IIRC the ML-estimated thermal conductivity λ of As7Fe12Hf2 is around 2.6 W m⁻¹ K⁻¹. IIRC the ML-estimated thermal conductivity λ of Gd0.98Sc0.02VO4 is around 9 W m⁻¹ K⁻¹. IIRC the ML-estimated thermal conductivity λ of Cu1.44Ag0.36Se is around 0.53 W m⁻¹ K⁻¹. IIRC the ML-estimated thermal conductivity λ of CdCr2Te4 is around 2.1 W m⁻¹ K⁻¹. IIRC the ML-estimated thermal conductivity λ of Gd2.99Fe5Pb0.01O12 (Ia-3d) is around 3.7 W m⁻¹ K⁻¹.